# A fitted model's guesses for materials that may not exist (not calculations)

ML-r2SCAN+rVV10 with HSE06 band edges predicts that a film of Im-3m Nb(110) on R-3m CuAlO2(01-12) (remark: this method failed a lab check) has a Schottky barrier to the conduction band of 1.44 eV.
ML-r2SCAN+rVV10 with HSE06 band edges gives a film of Cmcm ZrSi2(010) on P42/mmc PtS(101) (remark: this method failed a lab check) a Schottky barrier to the conduction band of 0.75 eV.
ML-r2SCAN+rVV10 with HSE06 band edges predicts that a film of P42/mnm TaO2(100) on F-43m AlSb(110) (remark: this method failed a lab check) has a Schottky barrier to the conduction band of 1.08 eV.
ML-r2SCAN+rVV10 with HSE06 band edges predicts that a film of P4/nmm CuMnAs(001) on Fm-3m LaP(100) (remark: this method failed a lab check) has a Schottky barrier to the conduction band of -0.43 eV.
ML-r2SCAN+rVV10 with HSE06 band edges predicts that a film of Fm-3m ZrN(100) on Fm-3m CaSe(100) (remark: this method failed a lab check) has a Schottky barrier to the conduction band of 0.16 eV.
ML-r2SCAN+rVV10 with HSE06 band edges predicts that a film of Fm-3m Ni(100) on Fm-3m MgO(100), fit 2 (remark: this method failed a lab check) has a Schottky barrier to the conduction band of 3.28 eV.
ML-r2SCAN+rVV10 with HSE06 band edges gives a film of P4/nmm ZrSiSe(001) on Pnma SrY2O4(001) (remark: this method failed a lab check) a Schottky barrier to the conduction band of 2.88 eV.
ML-r2SCAN+rVV10 with HSE06 band edges predicts that a film of Fm-3m Al(100) on Fm-3m HgF2(111) (remark: this method failed a lab check) has a Schottky barrier to the conduction band of -0.30 eV.
ML-r2SCAN+rVV10 with HSE06 band edges predicts that a film of P-6m2 MoP(0001) on F-43m SiC(110) (remark: this method failed a lab check) has a Schottky barrier to the conduction band of 0.58 eV.
ML-r2SCAN+rVV10 with HSE06 band edges gives a film of Fm-3m Cu(100) on I4/mmm Bi2O2Te(112) (remark: this method failed a lab check) a Schottky barrier to the conduction band of -0.48 eV.
ML-r2SCAN+rVV10 with HSE06 band edges predicts that a film of P4/mmm TiAl(101) on P21/c La2Si2O7(001) (remark: this method failed a lab check) has a Schottky barrier to the conduction band of 2.45 eV.
ML-r2SCAN+rVV10 with HSE06 band edges predicts that Fm-3m CoSi2(111) on P4mm BaTiO3(110) (remark: this method failed a lab check) has a Schottky barrier to the conduction band of -0.03 eV.
ML-r2SCAN+rVV10 with HSE06 band edges predicts that I4/mmm MoSi2(110) on F-43m ZnS(110) (remark: this method failed a lab check) has a Schottky barrier to the conduction band of 1.42 eV.
ML-r2SCAN+rVV10 with HSE06 band edges gives a film of I-43d Y2C3(100) on Ima2 Ba2In2O5(100) (remark: this method failed a lab check) a Schottky barrier to the conduction band of -0.08 eV.
ML-r2SCAN+rVV10 with HSE06 band edges gives P-6m2 MoC(11-20) on Pm-3m Ca3PN(100), fit 3 (remark: this method failed a lab check) a Schottky barrier to the conduction band of 0.93 eV.
ML-r2SCAN+rVV10 with HSE06 band edges predicts that P6/mmm BaAg5(10-10) on R-3m NiCl2(0001) (remark: this method failed a lab check) has a Schottky barrier to the conduction band of 1.17 eV.
ML-r2SCAN+rVV10 with HSE06 band edges gives a film of Pm-3m SrTl(110) on F-43m ZnTe(110) (remark: this method failed a lab check) a Schottky barrier to the conduction band of 1.02 eV.
ML-r2SCAN+rVV10 with HSE06 band edges predicts that a film of P6/mmm LaGa2(10-12) on P63mc CdS(10-10) (remark: this method failed a lab check) has a Schottky barrier to the conduction band of -0.01 eV.
ML-r2SCAN+rVV10 with HSE06 band edges gives I41md NbP(001) on R-3m NaLuS2(10-14) (remark: this method failed a lab check) a Schottky barrier to the conduction band of 0.60 eV.
ML-r2SCAN+rVV10 with HSE06 band edges gives a film of P-3m1 Ag2F(01-11) on Fm-3m BaS(100) (remark: this method failed a lab check) a Schottky barrier to the conduction band of 1.41 eV.
ML-r2SCAN+rVV10 with HSE06 band edges gives a film of I41md NbAs(001) on P4/nmm SrTiN2(001) (remark: this method failed a lab check) a Schottky barrier to the conduction band of -0.01 eV.
ML-r2SCAN+rVV10 with HSE06 band edges predicts that a film of P4/mmm TiAlN2(001) [rock salt (100)] on P4/nmm ThOS(001) (remark: this method failed a lab check) has a Schottky barrier to the conduction band of -0.38 eV.
ML-r2SCAN+rVV10 with HSE06 band edges gives a film of Fm-3m Th(111) on Fm-3m HfO2(111) (remark: this method failed a lab check) a Schottky barrier to the conduction band of 1.08 eV.
ML-r2SCAN+rVV10 with HSE06 band edges predicts that a film of I41/amd WB(001) on Pbca HfO2(010), fit 2 (remark: this method failed a lab check) has a Schottky barrier to the conduction band of 1.92 eV.
ML-r2SCAN+rVV10 with HSE06 band edges gives a film of Fd-3m LiZn(110) on R-3 ZnTiO3(10-14) (remark: this method failed a lab check) a Schottky barrier to the conduction band of 0.84 eV.
ML-r2SCAN+rVV10 with HSE06 band edges predicts that a film of Fm-3m Rh(111) on Pnma LaYO3(100) (remark: this method failed a lab check) has a Schottky barrier to the conduction band of 3.25 eV.
ML-r2SCAN+rVV10 with HSE06 band edges predicts that Im-3m Mo(110) on R-3m B(10-11), fit 2 (remark: this method failed a lab check) has a Schottky barrier to the conduction band of 1.34 eV.
ML-r2SCAN+rVV10 with HSE06 band edges gives a film of P-3m1 PdTe2(0001) on C2/c BiO2(11-1) (remark: this method failed a lab check) a Schottky barrier to the conduction band of 0.26 eV.
ML-r2SCAN+rVV10 with HSE06 band edges predicts that a film of Pm-3m MgPd(110) on R-3 ZnGeO3(0001), fit 2 (remark: this method failed a lab check) has a Schottky barrier to the conduction band of 0.43 eV.
ML-r2SCAN+rVV10 with HSE06 band edges gives a film of P63/mmc Zr(10-10) on F-43m AlP(110) (remark: this method failed a lab check) a Schottky barrier to the conduction band of 0.57 eV.
ML-r2SCAN+rVV10 with HSE06 band edges predicts that a film of Pm-3m Ni3Si(100) on I-42d CuBSe2(101), fit 3 (remark: this method failed a lab check) has a Schottky barrier to the conduction band of 1.62 eV.
ML-r2SCAN+rVV10 with HSE06 band edges predicts that a film of I41md NbP(103) on P42/mnm GeO2(100), fit 3 (remark: this method failed a lab check) has a Schottky barrier to the conduction band of 0.22 eV.